Estimated by a model fitted to DFT

Pbcn W2C(101) on P-6m2 NbN(10-12); ML-r²SCAN+rVV10; work per unit area to separate the interface into two free surfaces: 4.97 J m⁻²
cubic ScPt3(111) covered by hexagonal TaB2(0001); ML-r²SCAN+rVV10; work per unit area to separate the interface into two free surfaces: 5 J m⁻²
Pm-3m YPd3(100) on I4/mmm Bi2O2Se(103); ML-r²SCAN+rVV10 (remark: this method failed a lab check: work of separation); work per unit area to separate the interface into two free surfaces: 2.15 J m⁻²
hexagonal InGaO3(0001) covered by orthorhombic BiNbO4(010); ML-r²SCAN+rVV10; work per unit area to separate the interface into two free surfaces: 1.19 J m⁻²
orthorhombic Bi2GeO5(100) covered by monoclinic Nb6C5(110); ML-r²SCAN+rVV10 (remark: this method failed a lab check: work of separation); work per unit area to separate the interface into two free surfaces: 2.57 J m⁻²
face-centered cubic Pt(111) covered by cubic LaZn(110); ML-r²SCAN+rVV10; work per unit area to separate the interface into two free surfaces: 4.19 J m⁻²
cubic CaO(100) covered by chalcopyrite MgGeAs2(110); ML-r²SCAN+rVV10; work per unit area to separate the interface into two free surfaces: 0.51 J m⁻²
Fddd TiSi2(001) on R-3c Al2O3(0001); ML-r²SCAN+rVV10 (remark: this method failed a lab check: work of separation); work per unit area to separate the interface into two free surfaces: 1.46 J m⁻²
Ir(001)/VC(001) (rock salt structure); ML-r²SCAN+rVV10 (remark: this method has passed no lab check, and failed one on pairs that react); reversible work per unit area to separate the interface into two free surfaces: 3.83 J m⁻²
tetragonal ZnSnAs2(110) covered by trigonal SiO2(10-11); ML-r²SCAN+rVV10; work per unit area to separate the interface into two free surfaces: 1.24 J m⁻²
cubic CuI(110) covered by hexagonal VP(10-10); ML-r²SCAN+rVV10 (remark: this method failed a lab check: work of separation); work per unit area to separate the interface into two free surfaces: 0.95 J m⁻²
P63/mmc Er(10-11) on P4/mmm TiAl(101); ML-r²SCAN+rVV10; work per unit area to separate the interface into two free surfaces: 2.7 J m⁻²
NaCl-type InTe(110) covered by rhombohedral NiS(11-20); ML-r²SCAN+rVV10; work per unit area to separate the interface into two free surfaces: 0.8 J m⁻²
hexagonal Ru2B3(10-10) covered by hexagonal Hf3Al3C5(0001); ML-r²SCAN+rVV10; work per unit area to separate the interface into two free surfaces: 3.6 J m⁻²
cubic LaN(100) covered by cubic Si(111); ML-r²SCAN+rVV10; work per unit area to separate the interface into two free surfaces: 1.59 J m⁻²
cubic ZrRu(100) covered by orthorhombic Ru2Si(001); ML-r²SCAN+rVV10; work per unit area to separate the interface into two free surfaces: 4.55 J m⁻²